ML-r²SCAN+rVV10 with HSE06 band edges gives Tl(0001) on Si2N2O(110) (sinoite structure) an electron barrier of 4.13 eV.
an ML model of a dielectric-dependent hybrid + spin-orbit coupling gives the NaTaO$_3$–LaGaO$_3$ heterointerface grown on LaAlO$_3$(001) (remark: this method failed a lab check) an electron barrier from the first layer into the second of 1.57 eV.
ML-r2SCAN gives La2Au2Al in Immm a plasma frequency of 3.72 eV.
ML-r2SCAN gives a-Ti-Nb (37 at.% Nb, balance Ti) (remark: a learned potential made the glass) a density of 6.06 g/cm³.
ML-HSE06 gives interstitial Li in PoO2 in Fm-3m (remark: further charges may be stable) a transition level above valence band (+1/0) of 2.56 eV.
ML-r2SCAN predicts that Zr$_9$Sc$_3$Te$_8$S$_4$ in Cmmm has a resistivity at 300 K of 115 μΩ cm.
ML-r2SCAN gives Rb$_2$KPuO$_5$ in Immm a mean electron mass of 5.4 electron masses.
ML-r²SCAN and r²SCAN+rVV10 predicts that CsLaZnTe$_3$ in Cmcm has a static permittivity of 11.2.